{"compound": "Cd8Se7O", "space_group": "F-43m", "system": "Se on Cd's site, in the growth that favours it most", "method": "ML-r2SCAN with HSE06 band edges", "remark": "further charges may be stable", "E_form (E_F at midgap) [eV]": 1.7}
{"compound": "melt-quenched amorphous Se0.82Sb0.18", "method": "ML-HSE06", "remark": "a learned potential made the glass", "predicted band gap E_g excluding band-tail states [eV]": 1.6}
{"compound": "VIr3(100)/TaRu(101)", "method": "ML-r2SCAN+rVV10", "remark": "this method failed a lab check", "interfacial work of separation [J/m²]": 5.8}
{"compound": "NaPF6·H2O", "space_group": "Pnna", "method": "ML-r²SCAN", "electron effective mass [m₀]": 0.7}
{"compound": "Na8B2PbO9", "space_group": "#148", "system": "fluorine-on-oxygen substitution", "method": "ML-HSE06", "remark": "further charges may be stable", "trap level E_t − E_v (0/1+) [eV]": 2.7}
{"compound": "CaGd2Te4", "space_group": "P2/m", "method": "ML-r2SCAN+rVV10", "isotope-pure κ_ph at T = 300 K, averaged over directions (BTE, r2SCAN) [W/(m·K)]": 3}
{"compound": "RbSr2Nb3O10", "space_group": "P4/mmm", "method": "ML-r²SCAN", "electron effective mass [m₀]": 0.4}
{"compound": "Sr3IrAu", "space_group": "C2/m", "method": "ML-r²SCAN", "K_0 [GPa]": 29}
{"compound": "Cu3Au(111)/BaO-terminated cubic perovskite-type BaSnO3(001) interface", "method": "ML-r2SCAN+rVV10 with HSE06 band edges", "n-type Schottky barrier [eV]": 0.1}
{"compound": "film of ScNi2(100) on trigonal Si3N4(10-10)", "method": "ML-r2SCAN+rVV10 with HSE06 band edges", "remark": "this method failed a lab check", "n-type Schottky barrier [eV]": 3.5}
{"compound": "KZn(NH)(NH2)", "space_group": "Pnma", "method": "ML-r²SCAN", "hole effective mass m_h* [m₀]": 1.8}
{"compound": "Cs2RbPtTe2", "space_group": "#58", "method": "ML-r2SCAN+rVV10", "electron effective mass [m₀]": 5}
{"compound": "Ca2NiPt2", "space_group": "#71", "method": "ML-r²SCAN", "enthalpy of formation [eV per atom]": -0.8}
{"compound": "Y3WO6(BO3)", "space_group": "#173", "method": "ML-r²SCAN", "electronic contribution to the dielectric constant": 4.1}
{"compound": "NaFrB2O4", "space_group": "#164", "method": "ML-r2SCANh", "remark": "without LO-TO splitting", "highest optical phonon frequency at Γ [cm-1]": 1493}
{"compound": "Dy2Co12P7", "space_group": "#174", "method": "ML-r²SCAN", "K_0 [GPa]": 209}